# A fitted model's guesses for possibly hypothetical materials

Ca5P5O14 (space group C2/m, #12) / ML-r²SCAN+U / hole mass 3.6 m_e
Au3Sn2Si3P6 (space group I-43m) / ML-r²SCAN / hole mass 0.47 m_e